Neural-network predictions (not calculations):

- amorphous Hf57Cu43 oxynitride with 46% N: ML-r2SCAN+rVV10 (remark: a learned potential made the glass) formation energy E_f -2.09 eV per atom
- Y2Cu2O5 (Imma): ML-r2SCAN+rVV10 formation energy from the elements -2.45 eV per atom